Estimates from a network trained on simulations for known or invented materials (not simulated directly):

ML-r²SCAN+rVV10 gives ZrOCl (2L) (remark: this method failed a lab check) a work of adhesion (Wad) of 0.230 J/m².
ML-r²SCAN+rVV10 gives the (001) surface of HfSe2Cl2 (space group C2/m) an ionization potential (IP) of 5.90 eV.
ML-r2SCAN gives the BAs (001)–VAu2 interface an energy per unit interface area of 0.79 J/m².
ML-r2SCAN gives monoclinic K3HTe2O8 (space group C2/m, no. 12) a me* of 0.66 mₑ.
ML-r2SCAN predicts that trigonal GaNa2O2N (space group P3m1, no. 156) (temperature: 300) has an average LTC at 300 K excluding isotope scattering, from r2SCAN Boltzmann transport calculations of 7.2 W/mK.
an ML model of the study of adsorption in HSE06+D4 (starting from r²SCAN's structures) gives the (10-1) surface of Sr2InTaS6 (space group P21/c) a HSE06+D4 adsorption energy of chlorine of -0.39 eV.
an ML model of the study of adsorption in HSE06 (starting from r²SCAN's structures) predicts that the (100) surface of orthorhombic HfFN (space group Cmmm, no. 65) has an adsorption energy E_ads of H at the HSE06 level of 0.65 eV.
ML-r2SCAN gives hexagonal Bi12Ag10In8O35 (space group P-62m, no. 189) a modulus of rigidity of 26.2 GPa.
ML-r²SCAN+U predicts that monoclinic Nb3Ti8SbO26 (space group P2/m, no. 10) has an estimated band gap of 2.33 eV.
an ML model of the study of a defect (r²SCAN, against HSE06's band edges) predicts that a hydrogen interstitial defect (H_i) in orthorhombic AgPS (space group Pnma, no. 62) (remark: further charges may be stable) has a defect formation energy for a midgap Fermi level, minimized over the allowed atomic chemical potentials of 1.45 eV.
ML-r2SCAN gives the (10-1) surface of triclinic CrInCu2O2S2 (space group P1, no. 1) a specific surface energy of 0.52 J/m².
ML-HSE06 gives Dion–Jacobson layered perovskite Nb3Ba2CsO10 an estimated band gap of 2.81 eV.
ML-r2SCAN gives amorphous Hf44Si30La26 oxide (remark: a learned potential made the glass) a DC dielectric constant of 15.1.
ML-r²SCAN+U gives tetragonal RhTcSeO6 (space group P42nm, no. 102) (remark: without LO-TO splitting) a highest phonon wavenumber at q = 0 (without LO–TO splitting) of 768 cm⁻¹.
ML-r²SCAN+rVV10 with HSE06 band edges gives a film of CoAl (110) on CaO (001) (rock salt type) a Schottky barrier Φn of 2.87 eV.
ML-r²SCAN+rVV10 predicts that orthorhombic TlRa3RbCl12F2 (space group Amm2, no. 38) has a me* of 1.83 mₑ.
ML-r²SCAN+rVV10 predicts that melt-quenched amorphous Al23.7Si10.5Ca4.7O61.2 (remark: a learned potential made the glass) has a per-atom formation energy of -3.18 eV per atom.
ML-r2SCAN gives trigonal Pt2Ga25Mg6Sr9 (space group P3m1, no. 156) a modulus of rigidity of 34.3 GPa.
ML-r²SCAN+rVV10 predicts that melt-quenched amorphous arsenic-tellurium-selenium (11 at.% As, 13 at.% Te and 76 at.% Se) (remark: a learned potential made the glass) has a mass density of 4.52 g/cm3.
ML-r2SCAN predicts that Ni2AlRuO6 (space group Fm-3m) (at 300 K) has a lattice thermal conductivity without isotope scattering of 13.9 W/mK.
ML-r²SCAN+rVV10 with HSE06 band edges gives C2/c Ta6S(10-1) on F-43m AlP(110) (remark: this method failed a lab check) a Schottky barrier Φn of 0.65 eV.
ML-r2SCAN gives crystalline HfYC2 on top of amorphous ZrO2, interfacial oxygen 7 nm⁻² (remark: a learned potential made the glass) an unrelaxed interfacial separation energy per unit area of 3.08 J/m².
ML-r²SCAN with HSE06's shift predicts that melt-quenched amorphous In13.3Al8.5Sn8.1Hf7O63 (remark: a learned potential made the glass; this method failed a lab check) has an estimated band gap energy by the Tauc method of 3.22 eV.
ML-r²SCAN+rVV10 predicts that CaPb2Cl6 (space group P42/mnm) has a me* of 0.89 mₑ.